Estimates from a network trained on simulations.

Q: What does ML-HSE06 hybrid DFT give for C2H6N4S (Pm)?
A: The estimated Eg (with SOC) is 5.1 eV.

Task: estimate the ML-r2SCAN meta-GGA result for Hf6CN (P-31c).
Answer: luminous transmittance T_lum for a 10 nm thin film 27 %